We used a machine-learned model to estimate what the named method would give for every value below; these are not calculations or measurements. Some random noise has been added.

Estimated interfacial dopant segregation energy for the S-on-Si substitution where Os meets Si(111) (remark: an idealized interface) (ML-r2SCAN): -2.4 eV.
With the ML-r2SCAN functional, the segregation energy per atom (most stable interface position minus a position inside the semiconductor) for Bi at a site normally held by Si at the interface between K and Si(001) (remark: an idealized interface) works out to -1.96 eV.
Note that the ML-r2SCAN segregation energy (best interface site versus semiconductor bulk, negative values favour pile-up) for S on the Si sublattice at an interface site in the Ta (bcc)/Si(110) stack (remark: an idealized interface) is -1.9 eV.
The value we adopt for the ML-r2SCAN interface segregation energy (referenced to the dopant inside the semiconductor, negative if the best interface site attracts it) of the Er5Si3/SiGe(001) heterointerface hosting the Sb_Si substitutional defect (remark: an idealized interface) is about -2.28 eV.
When a substitutional Sb atom at the Si(110) face beneath a layer of PdSn4 (relaxed from COD 1536196) (remark: an idealized interface) is treated with ML-r2SCAN, the segregation energy per dopant atom is -0.92 eV.
Result for Au at an interstitial site at the plane of contact between NiP and Si(110) (remark: an idealized interface), ML-r2SCAN level, segregation energy per atom (most stable interface position minus a position inside the semiconductor): -2.5 eV.
Question: For ScGa3 on Si(110) with substitutional Sn on the Si site at the interface (remark: an idealized interface), what is the energy of segregation (dopant at the optimal interface site minus dopant in the semiconductor) in ML-r2SCAN? Answer: about 0.1 eV.
The segregation energy per dopant atom for an interface between Al and Si(111) containing Au at an interstitial site (remark: an idealized interface), according to ML-r2SCAN, is -3.67 eV.
System: an extra Zn atom between lattice sites at the interface that Si(111) forms with CuZn (remark: an idealized interface); functional: ML-r2SCAN; best-site segregation energy: -1.5 eV.
Density functional theory with ML-r2SCAN puts the interface segregation energy (lowest-energy interface site minus semiconductor bulk site) for interstitial B in the interfacial region of Ag/Ge(110) (remark: an idealized interface) at -2.4 eV.
[ML-r2SCAN] The segregation energy (energy change on moving the dopant from inside the semiconductor to its most stable interface site) for a substitutional B atom sitting between the TiAl3 film and the Si(111) surface (remark: an idealized interface) is -0.7 eV.
Estimated segregation energy per dopant atom for substitutional Sn on the Si site in the interfacial region of IrSi/SiGe(110) (remark: an idealized interface) (ML-r2SCAN): 0.1 eV.
For a system consisting of substitutional Be at an interface site in the Hf2Cu/Si(001) stack (remark: an idealized interface), the ML-r2SCAN dopant segregation energy (best interface site relative to the semiconductor interior, negative if the interface is preferred) is about -1.7 eV.
For the best-site segregation energy for one N atom in an interstitial position at the interface that Si(111) forms with W (bcc) (remark: an idealized interface), the ML-r2SCAN value is about -2.20 eV.
For an interstitial Li atom at the plane of contact between Os and Si(111) (remark: an idealized interface), we find the ML-r2SCAN best-site segregation energy to be -0.21 eV.
Evaluating the energy of segregation (dopant at the optimal interface site minus dopant in the semiconductor) for one Li atom in an interstitial position placed at the ZrSi2-on-Ge(111) interface (remark: an idealized interface) with ML-r2SCAN gives -0.5 eV.
For reference, the ML-r2SCAN segregation energy (negative when the best interface site is more stable than a site inside the semiconductor) for an interface between Fe3Si and Si(111) containing the Ti_i defect (remark: an idealized interface) is -4.06 eV.
